{"compound": "Ba7La7GdCoAg8O16", "space_group": "#63", "method": "ML-HSE06 hybrid DFT", "estimated band gap [eV]": 0.00}
{"compound": "InAlO3", "space_group": "#194", "system": "point defect N_O", "method": "ML-r²SCAN with HSE06 band edges", "remark": "further charges may be stable", "transition level above valence band (0/-1) [eV]": 2.15}
{"compound": "amorphous Si91Co9 oxide", "method": "ML-r²SCAN+rVV10", "remark": "a learned potential made the glass", "formation energy [eV/atom]": -2.91}
{"compound": "GaAsSb (Sb fraction 0.8125)/InAlAs (In fraction 0.25) heterostructure, strained to In0.25Ga0.75P (001)", "method": "ML-HSE06 with spin–orbit coupling", "remark": "this method failed a lab check", "electron barrier from the first layer into the second [eV]": -0.06}